Machine-learning estimates, not calculations

Crystal & Symmetry & System & Functional & Remark & Result \\
\hline
monoclinic gallium oxide & - & hafnium–molybdenum complex (Hf$_{Ga}$–Mo$_{Ga}$) & estimated DFT-HSE06 & shallow levels aren't counted & transition level above valence band (+2/+1) 2.75 eV \\
HfO2 & Pca21 & Sr on Hf's site next to W on Hf's site & estimated DFT-HSE06 & shallow levels aren't counted & transition level above valence band (+2/0) 0.87 eV \\
α-alumina & - & calcium–sodium complex (Ca$_{Al}$–Na$_{i}$) & ML-DFT-HSE06 & shallow levels aren't counted & transition level above valence band (+1/0) 0.74 eV \\
4H-SiC & P63mc & Mn on Si's site next to interstitial H & ML-estimated DFT-HSE06 & shallow levels aren't counted & transition level above valence band (0/-2) 2.55 eV \\
α-quartz germanium dioxide & - & antimony–cobalt complex (Sb$_{Ge}$–Co$_{i}$) & ML-DFT-HSE06 & shallow levels aren't counted & transition level above valence band (+3/+2) 1.49 eV \\